Surrogate-model predictions

Q: What does ML-predicted r²SCAN+rVV10 give for bct In(001) with a trigonal Ta2C(10-10) overlayer?
A: The ideal work of separation (W_sep) is 3.03 J m⁻².

Task: estimate the ML-predicted r²SCAN+rVV10 result for hexagonal Ti(10-11) with a tetragonal YB4(100) overlayer.
Answer: ideal work of separation (W_sep) 3.55 J m⁻²

Task: estimate the ML-predicted r²SCAN+rVV10 result for hexagonal Hf(10-11) with a cubic MgAg(100) overlayer.
Answer: ideal work of separation (W_sep) 2.77 J m⁻²

Task: estimate the ML-predicted r²SCAN+rVV10 result for hexagonal BaNiO3(11-20) with an orthorhombic TiSi(210) overlayer (remark: this method failed a lab check: work of separation).
Answer: ideal work of separation (W_sep) 2.25 J m⁻²